Machine-learning estimates for real and hypothetical materials.

Calculations on intermetallic Rh2TiGa(112) surface (I4/mmm, no. 139) with an ML model of the study of adsorption in HSE06+D4 (starting from r2SCAN+rVV10's structures) yield an adsorption energy of CO by HSE06+D4 of -1.70 eV. With ML-HSE06 + spin-orbit coupling, we obtain for the interface of In0.25Ga0.75As0.0625Sb0.9375 with Al0.3125Ga0.6875P0.125Sb0.875 on a (001) GaSb substrate (remark: this method failed a lab check) an electron barrier from the first layer into the second of 0.34 eV. With ML-r2SCAN, we obtain for the (10-14) surface of PrGeY (R-3m) a work function of 3.13 eV. Calculations on Y3Co2Au (P4/mmm) with ML-r2SCAN yield a shear modulus of 44.3 GPa.